Estimates from a network trained on simulations for real and hypothetical materials:

We ran ML-r2SCAN+U on MgSiO3 (R3c) and found that its estimated least direct gap is 6.47 eV. When Ge$_5$S$_6$ (C2/m) is calculated with ML-HSE, the estimated least direct gap is 1.17 eV. When Mg$_2$Ge (Fm$\bar{3}$m) is calculated with ML-r²SCAN, the estimated least direct gap is 1.42 eV. When CaNiSe$_2$O$_6$ (Pnma) is calculated with ML-HSE, the estimated least direct gap is 4.91 eV. We ran ML-r²SCAN on Ge$_2$WO$_5$ (P1) and found that its estimated least direct gap is 1.37 eV. We ran ML-r²SCAN on BaCrIO6 (P312) and found that its estimated least direct gap is 1.91 eV. When Ti$_9$Ca$_{10}$H$_4$O$_{26}$ (Pm) is calculated with ML-r²SCAN, the estimated least direct gap is 2.29 eV. We ran ML-HSE on Sc$_2$Mg$_3$O$_6$ (R3m) and found that its estimated least direct gap is 5.62 eV.